- Se8Zr5 (R-3m): ML-r²SCAN shear modulus 39.2 GPa
- ClHSeSr (Pbca): ML-r²SCAN+rVV10 shear modulus 11.8 GPa
- Ag3InO8P2 (C2/m): ML-r²SCAN shear modulus 27.2 GPa
- AgCa3Sn12 (P4/mmm): ML-r²SCAN shear modulus 17.6 GPa